Please note that all values here are machine-learned estimates of the indicated method's results, not actual calculations or measurements. Some random noise has been added.

Q: What is the ML-estimated HSE06 neutral binding energy (referenced to the two isolated neutral defects, positive if pairing is favoured) for a pair of adjacent defects in monolayer WS2 comprising an adsorbed Cr atom and an added Nb atom on top of the layer? A: 3.56 eV.
For the La-on-Al substitution in the first coordination shell of one Mn atom in an interstitial position in θ-Al2O3 (remark: all defects neutral), the ML-estimated HSE06 pairwise binding energy is about 0.77 eV.
In this work, the binding energy (energy released when two neutral defects form a neutral pair) for the nearest-neighbour pair of an extra W atom between lattice sites and Nb substituting for Ca in fluorite CaF2 at the ML-estimated HSE06 level is 3.0 eV.
System: a single La atom replacing In adjacent to the Pd_i defect in zinc-blende InP (remark: all defects neutral); functional: ML-estimated HSE06; pairwise binding energy: 0.78 eV.
In this work, the complex binding energy (sum of the two neutral formation energies minus that of the neutral pair) for the 1NN complex of one Sb atom in place of a host O atom with the Au_i defect in α-Al2O3 at the ML-estimated HSE06 level is about 1.7 eV.
The table lists the ML-estimated HSE06 pair binding energy (energy of the isolated neutral defects minus that of the neutral pair) for C occupying one B site with H substituting for N as its nearest neighbour in bulk hexagonal BN as 4.1 eV.
We report the ML-estimated HSE06 binding energy (neutral pair relative to its separate neutral parts, positive if bound) for the 1NN complex of one N atom in an interstitial position with Te at a site normally held by O in HfO2 (Pca21) as 1.5 eV.
With ML-estimated HSE06, the complex binding energy (sum of the two neutral formation energies minus that of the neutral pair) for Mo occupying one Al site immediately neighbouring Na substituting for Al in α-Al2O3 is 2.52 eV.
Modelling a complex of one F atom in an interstitial position and a single Al atom replacing Zr at nearest-neighbour separation in HfZrO4 with ML-estimated HSE06, one finds that the binding energy (neutral pair relative to its separate neutral parts, positive if bound) is 1.3 eV.
Based on ML-estimated HSE06, the neutral-state binding energy for the centre in monolayer MoSe2 resulting from the capture of an added Fe atom on top of the layer by a vacancy left by a missing Mo atom is estimated at 4.3 eV.
ML-estimated HSE06 puts the neutral complex binding energy for fluorite CeO2 with the Cl interstitial sitting right next to Sb on the Ce sublattice at 2.9 eV.
Turning to Br substituting for O directly beside Sb occupying one O site in LaAlO3, the ML-estimated HSE06 pair binding energy (energy of the isolated neutral defects minus that of the neutral pair) amounts to 3.31 eV.
Turning to the nearest-neighbour configuration of Pd substituting for Zr and an empty Hf lattice site in Hf0.5Zr0.5O2 in hafnia's polar orthorhombic form, with Hf and Zr in alternate (001) planes, the ML-estimated HSE06 defect binding energy (pair and separate parts all uncharged, positive means bound) amounts to 0.8 eV.
The binding energy (separated minus paired, all defects neutral) for an interstitial Cu atom with substitutional P on the N site as its nearest neighbour in cubic BN, according to ML-estimated HSE06, is about 1.48 eV.
